Surrogate-model predictions

[ML-estimated r²SCAN+rVV10] rhombohedral LaCuO3(10-14) on a monoclinic Nb2Se(100) substrate: work of separation per unit area = 3.2 J/m²
[ML-estimated r²SCAN+rVV10] orthorhombic CoGe2(110) on a tetragonal CdSiAs2(110) substrate (remark: this method failed a lab check: work of separation): work of separation per unit area = 1.6 J/m²
[ML-estimated r²SCAN+rVV10] C15 MgCu2(100) on a trigonal SrMg2N2(10-11) substrate (remark: this method failed a lab check: work of separation): work of separation per unit area = 1.3 J/m²
[ML-estimated r²SCAN+rVV10] Fd-3m Si(100) on Pnma CaSnO3(100): work of separation per unit area = 2.4 J/m²